ML estimates for materials that may not exist (not first-principles results).

With ML-r²SCAN+rVV10, we obtain for a-Si-H-N (38 at.% H and 9 at.% N, balance Si, ρ = 2.308 g/cm³) (remark: a learned potential made the glass) an elastic modulus of 100 GPa. Calculations on Mo₀.₆₆K₀.₁₇Sc₀.₁Ga₀.₀₇ metallic glass with ML-r²SCAN (remark: a learned potential made the glass; the modulus is about 15% above a fully relaxed glass's) yield an elastic modulus of 55 GPa. With ML-r²SCAN+rVV10, we obtain for amorphous Zr83Al17 oxide (remark: a learned potential made the glass) an elastic modulus of 142 GPa. Calculations on a-Hf₀.₅₇Al₀.₂₉Sc₀.₁₄O₁.₇₈₅ with ML-r²SCAN+rVV10 (remark: a learned potential made the glass) yield an elastic modulus of 151 GPa. Calculations on amorphous Sn66Ga27Zn7 oxide with ML-r²SCAN+rVV10 (remark: a learned potential made the glass) yield an elastic modulus of 129 GPa. Calculations on Co₀.₄₂Fe₀.₃₄B₀.₁₅P₀.₀₉ metallic glass with ML-r²SCAN (remark: a learned potential made the glass; the modulus is about 15% above a fully relaxed glass's) yield an elastic modulus of 170 GPa. Calculations on a-Ta₀.₇N₀.₁₇O₀.₁₃ (ρ = 2.336 g/cm³) with ML-r²SCAN+rVV10 (remark: a learned potential made the glass) yield an elastic modulus of 219 GPa. Calculations on amorphous Si66Zr20Co14 oxynitride with 30% N with ML-r²SCAN+rVV10 (remark: a learned potential made the glass) yield an elastic modulus of 115 GPa. Calculations on amorphous As15Se72Te13 with ML-r²SCAN+rVV10 (remark: a learned potential made the glass) yield an elastic modulus of 14.0 GPa. With ML-r²SCAN+rVV10, we obtain for a-In₀.₄Zn₀.₃Sn₀.₁₅W₀.₁₅O₁.₆₅ (remark: a learned potential made the glass) an elastic modulus of 95 GPa. Calculations on a-Hf₀.₅₉Ga₀.₄₁O₁.₇₉₅ with ML-r²SCAN+rVV10 (remark: a learned potential made the glass) yield an elastic modulus of 134 GPa. Calculations on amorphous C58H42 at 2.156 g/cm³ with ML-r²SCAN+rVV10 (remark: a learned potential made the glass) yield an elastic modulus of 233 GPa. Calculations on amorphous W44Ni26La19Pb11 oxide with ML-r²SCAN+rVV10 (remark: a learned potential made the glass) yield an elastic modulus of 49.7 GPa. Calculations on a-Sr₀.₅₉Ti₀.₄₁O₁.₄₁ with ML-r²SCAN+rVV10 (remark: a learned potential made the glass) yield an elastic modulus of 66 GPa. With ML-r²SCAN+rVV10, we obtain for a-Zn₀.₄₅Si₀.₁₈S₀.₃₇ (remark: a learned potential made the glass) an elastic modulus of 58 GPa. With ML-r²SCAN+rVV10, we obtain for a-Ga₀.₅₆Zn₀.₃₅In₀.₀₉O₁.₃₃ (remark: a learned potential made the glass) an elastic modulus of 103 GPa. With ML-r²SCAN+rVV10, we obtain for a-Ge₀.₅₁Sb₀.₂₈Se₀.₂₁ (remark: a learned potential made the glass) an elastic modulus of 44.4 GPa. With ML-r²SCAN+rVV10, we obtain for a-Zn₀.₇Ga₀.₁₆W₀.₁₄O₁.₃₆ (remark: a learned potential made the glass) an elastic modulus of 79 GPa. Calculations on a-Ga₀.₅₇Nb₀.₂₆La₀.₁₇O₁.₇₆ with ML-r²SCAN+rVV10 (remark: a learned potential made the glass) yield an elastic modulus of 89 GPa. With ML-r²SCAN+rVV10, we obtain for a-Ge₀.₂₂As₀.₂₁Se₀.₅₇ (remark: a learned potential made the glass) an elastic modulus of 17.4 GPa. With ML-r²SCAN+rVV10, we obtain for a-Si₀.₇₂La₀.₂₈O₁.₈₆ (remark: a learned potential made the glass) an elastic modulus of 68 GPa. Calculations on amorphous tellurium oxynitride (N/(N+O) = 0.22) with ML-r²SCAN+rVV10 (remark: a learned potential made the glass) yield an elastic modulus of 44.5 GPa. Calculations on amorphous Ti47La45Sr8 oxide with ML-r²SCAN+rVV10 (remark: a learned potential made the glass) yield an elastic modulus of 90 GPa. With ML-r²SCAN, we obtain for Co₀.₅₇Ga₀.₃₂Hf₀.₁₁ metallic glass (remark: a learned potential made the glass; the modulus is about 15% above a fully relaxed glass's) an elastic modulus of 130 GPa. Calculations on a-Al₀.₄₁La₀.₃₈Hf₀.₂₁O₁.₆₀₅ with ML-r²SCAN+rVV10 (remark: a learned potential made the glass) yield an elastic modulus of 106 GPa. Calculations on amorphous Ta45Si31P24 oxide with ML-r²SCAN+rVV10 (remark: a learned potential made the glass) yield an elastic modulus of 70 GPa. With ML-r²SCAN+rVV10, we obtain for a-Ga₀.₃Te₀.₀₆Se₀.₆₄ (remark: a learned potential made the glass) an elastic modulus of 25.3 GPa. With ML-r²SCAN+rVV10, we obtain for amorphous Nb63Ni37 oxide (remark: a learned potential made the glass) an elastic modulus of 80 GPa. Calculations on a-Si₀.₃₃Ba₀.₃₁B₀.₂₈La₀.₀₈O₁.₅₁ with ML-r²SCAN+rVV10 (remark: a learned potential made the glass) yield an elastic modulus of 50.2 GPa. Calculations on amorphous Si73Zn27 oxide with ML-r²SCAN+rVV10 (remark: a learned potential made the glass) yield an elastic modulus of 61 GPa. Calculations on a-Si₀.₄₂Hf₀.₂₆Ca₀.₂Ti₀.₁₂O₁.₈ with ML-r²SCAN+rVV10 (remark: a learned potential made the glass) yield an elastic modulus of 86 GPa. With ML-r²SCAN+rVV10, we obtain for a-Si₀.₅Zr₀.₄₅Ta₀.₀₅O₂.₀₂₅ (remark: a learned potential made the glass) an elastic modulus of 85 GPa.